According to ML-r2SCAN on a learned potential's paths, Sc migration by the vacancy mechanism in Sc17NiAs10 (P-4m2) (path: the easiest) has an Em of 1.22 eV.
According to ML-HSE, Cs3GaS3 (C2/m, #12) has a predicted band gap of 3.77 eV.
At the ML-r²SCAN level, Ta3RuCu2 (P4/mmm, #123) shows a formation energy per atom of -0.07 eV atom⁻¹.
At the ML-r²SCAN level, a (10-12)-oriented surface of dicobalt nitride (P6_3/mmc, #194) shows a surface energy of 1.57 J m⁻².